Estimated by a model fitted to DFT

Crystal  Functional  Ideal work of separation [J m⁻²]
R-3m YOF(0001) on C2/m MnPS3(001)  estimated r2SCAN+rVV10  0.28